Throughout this document, values are a machine-learned model's estimates of what the named functional would produce, not calculations or measurements. Some random noise has been added.

Density functional theory with surrogate r2SCAN+rVV10 puts the relaxed separation energy per unit area for the TiAl(101)-on-YF3(010) (β-YF3 structure) interface carrying 2.7 atoms/nm² of S (remark: this method failed a lab check: a work of adhesion's change between two substrates) at about 0.2 J/m².
Checked the surrogate HSE06 pair stabilization energy (energy saved by combining two neutral defects into a neutral complex) for the 1NN complex of an interstitial Ag atom with interstitial Sc in Si and got about 0.7 eV.
Going by surrogate r2SCAN+rVV10, the relaxed separation work for Cd(0001) on LiNbO3(11-20) (lithium niobate structure) with Cl at 9.8 atoms per nm² where the two meet (remark: this method failed a lab check: a work of adhesion's change between two substrates) should be 0.6 J/m2.
The surrogate r2SCAN functional places the segregation energy per dopant atom for the O_i defect at the interface that Si(001) forms with Cu (remark: an idealized interface) at -0.4 eV.
In the case of a pair of adjacent defects in Si comprising an extra W atom between lattice sites and the Ru interstitial, the pair binding energy (energy of the isolated neutral defects minus that of the neutral pair) from surrogate HSE06 is about 1.47 eV.
Here the association energy (energy released on pairing, with all species neutral) for Si occupying one O site and N occupying one O site on neighbouring sites in wurtzite ZnO is given by surrogate HSE06 as 0.8 eV.
The value we adopt for the surrogate r2SCAN work of adhesion (energy per area to part the interface into relaxed surfaces, leaving the impurity where the energy is lower) of an interface holding H at a dose of 3.0e14 cm^-2 between W(110) and Nb2O5(111) (B-type pentoxide structure) (remark: not checked against measurements) is 1.3 J/m².
At the surrogate HSE06 level, the defect-pair binding energy for interstitial O and one Si atom in place of a host Sc atom side by side in Sc2O3 (remark: all defects neutral) is 3.53 eV.
The surrogate r2SCAN dopant segregation energy for a single As atom replacing Si at the LaIr2/Si(110) interface (remark: an idealized interface) is -0.7 eV.
Here the bulk-to-interface segregation energy for amorphous Tm0.7Al0.3O0.91N0.39 on SiGe3(001) with a substitutional Sb atom at the interface (remark: an idealized interface; a learned potential made the glass) is given by surrogate r2SCAN as -1.3 eV.
Surrogate r2SCAN | Re(0001)/tungsten carbide-type MoC(10-10) with 11.0 N atoms per square nanometre between film and substrate (remark: not checked against measurements) | separation energy per unit area (after relaxation, impurity kept on the side that minimizes the energy) | 2.4 J/m²
The surrogate r2SCAN relaxed separation energy per unit area for Ru(0001) on baddeleyite-type ZrO2(-111) with 0.43 ML of Cl trapped beneath the film (remark: not checked against measurements) is about 0.28 J/m².
Method: surrogate r2SCAN; property: interfacial segregation energy; structure: the Au3Zn/Si(111) heterointerface hosting N at an interstitial site (remark: an idealized interface); value: -1.2 eV.
With exchange and correlation described by surrogate HSE06, the neutral-pair binding energy for the V_Al defect directly beside the Ba-on-Al substitution in Al2O3 (R-3c) is about 1.0 eV.
In the surrogate HSE06 description of Ba substituting for W and a single Y atom replacing W in adjacent positions in the monolayer WS2 lattice, the binding energy (neutral pair relative to its separate neutral parts, positive if bound) is about 1.3 eV.
